Machine-learning estimates, not calculations

crystalline InGaZnO4, with Ga and Zn ordered in rows, complex of a single I atom replacing O and one Si atom in place of a host Ga atom at nearest-neighbour separation / ML-HSE06 / binding energy (positive if they attract) (Fermi level at the conduction band's bottom) -0.57 eV
wurtzite GaN, extra, interstitial Ga atom next to an extra, interstitial Mn atom / ML-HSE06 / binding energy (positive if they attract) (Ga_i(+3) + Mn_i(+1) → Ga_i–Mn_i(+4)) -0.82 eV
monoclinic ZrO2, In on Zr's site next to interstitial Li / estimated HSE06 / binding energy for In_Zr(-1) + Li_i(-1) → In_Zr–Li_i(-2) 0.28 eV
c-Si, Au at a site normally held by Si next to substitutional Au on the Si site / ML-HSE06 / energy gain upon Au_Si(0) + Au_Si(0) → Au_Si–Au_Si(0) 1.57 eV
bixbyite In2O3, substitutional La on the In sublattice next to the O vacancy / ML-predicted HSE06 / binding energy (positive if they attract) (between neutral defects) 0.01 eV
monoclinic HfO2, Ti_Hf substitutional defect immediately neighbouring a single H interstitial / estimated HSE06 / charge-neutral pair binding energy 2.28 eV